Machine-learning estimates, not calculations

α-quartz SiO2 (space group P3221), Be on Si's site next to Cd on Si's site
functional: ML-HSE
remark: shallow levels aren't counted
transition level above valence band (-2/-3): 4.52 eV

hexagonal BN (space group P6_3/mmc, No. 194), interstitial Cd (Cd(i)) diffusion, doubly positive
functional: estimated HSE
migration barrier: 0.27 eV

zinc-blende SiGe (space group F-43m), Be on Si's site next to a vacancy of Ge, an ordered alloy
functional: surrogate HSE
binding energy (positive if they attract) (Be_Si(-2) + v_Ge(0) + 2 h⁺ → Be_Si–v_Ge(0)): 1.14 eV

ordered Hf0.5Zr0.5O2 (space group Pc, No. 7), B-F pair (B(Zr)–F(i)), ordered arrangement of the alloy atoms
functional: ML-predicted HSE
remark: shallow levels aren't counted
transition level above valence band (-2/-4): 5.43 eV

theta-Al2O3 (space group C2/m, No. 12), Ag-Lu pair (Ag(Al)–Lu(Al))
functional: ML-HSE
remark: shallow levels aren't counted
transition level above valence band (0/-1): 1.4 eV

indium phosphide InP, Be-Ga pair (Be(In)–Ga(P))
functional: estimated HSE
remark: shallow levels aren't counted
transition level above valence band (-1/-2): 1.29 eV

cadmium telluride CdTe, interstitial Sn (Sn(i)) diffusion, net charge +4
functional: ML-predicted r²SCAN
migration barrier: 1.27 eV

ZrO2 (space group P42/nmc), Hf migration by the vacancy mechanism, tetragonal, on Zr's site, paired with a vacancy of Zr, charge -4
functional: estimated HSE
migration barrier: 3.3 eV